PrFe10Ge2 (Immm) by ML-DFT (r2SCAN) (remark: 4f moments left out) -> magnetisation 1.701 T
Fe2IrCa (P4/mmm) by ML-DFT (r2SCAN) -> unscreened plasma energy of free electrons 3.58 eV